Learned estimates of DFT results for materials that may not exist.

Formula & Functional & Areal energy density of the interface [J/m^2] \\
\hline
Nb$_3$Au/c-BN (110) & ML-r²SCAN & 3.47 \\
ScGe/Cd$_2$SeTe (001) & ML-r²SCAN & -0.62 \\
YCu5 on Si(110) & ML-r²SCAN & 0.44 \\
ZrGe/α-Ga$_2$O$_3$ (0001) & ML-r²SCAN & -3.05 \\
MgAu/ZnO (10$\bar{1}$0) & ML-r²SCAN & -1.64 \\
Ca$_5$Si$_3$/α-Ga$_2$O$_3$ (0001) & ML-r²SCAN & -3.57 \\
GdB$_2$/6H-SiC (000$\bar{1}$) & ML-r²SCAN & 1.54 \\
ZrCu$_5$/AlN (0001) & ML-r²SCAN & 1.68 \\
TiSb$_2$/ZnS (001) & ML-r²SCAN & 0.64 \\
NbRh3 on 3C-SiC(001) & ML-r²SCAN & 1.55 \\
Ta$_3$Au/GaN (10$\bar{1}$0) & ML-r²SCAN & 1.12 \\
Ti$_2$Ga$_3$/AlAs (001) & ML-r²SCAN & 0.88 \\
ZrN/ZnSe (001) & ML-r²SCAN & 0.77 \\
PdSn$_4$/GaN (10$\bar{1}$0) & ML-r²SCAN & 1.31 \\
Er/In$_2$AsP (001) & ML-r²SCAN & -3.46 \\
RuB$_2$/ZnO (000$\bar{1}$) & ML-r²SCAN & 0.61 \\
LaSi/InGaAs$_2$ (001) & ML-r²SCAN & -0.88 \\
FePt on Si(111), with segregated Ba & ML-r²SCAN & -0.02 \\
ErGa$_2$/GaAs (001) & ML-r²SCAN & 0.23 \\
Ni$_3$Si/AlP (001) & ML-r²SCAN & 1.18 \\
Hf/c-BN (110) & ML-r²SCAN & 1.33 \\
Sm on ZnO(0001) & ML-r²SCAN & -7.10 \\
K/InAlP$_2$ (001) & ML-r²SCAN & -0.10 \\
TaAl$_3$/CdTe (001) & ML-r²SCAN & 1.22 \\
ZrW$_2$/AlGaN$_2$ (10$\bar{1}$0) & ML-r²SCAN & 0.60 \\
ScGa/AlSb (001) & ML-r²SCAN & 0.13 \\
Zr2Ga on AlGaN2(000-1) & ML-r²SCAN & -1.10 \\
PdTe$_2$/6H-SiC (000$\bar{1}$) & ML-r²SCAN & 1.18 \\
ScAg$_4$/GaN (000$\bar{1}$) & ML-r²SCAN & 0.84 \\
TaSi2 on ZnO(0001) & ML-r²SCAN & -0.24 \\
SnBi/Si (001), with Te segregation & ML-r²SCAN & 0.58 \\
Ti3Cu4 on 3C-SiC(001) & ML-r²SCAN & 1.06 \\